Formula	Space group	Functional	Estimated minimum direct band gap [eV]
triclinic CaCd₂(PO₄)₂	P1̄, no. 2	ML-HSE06	4.95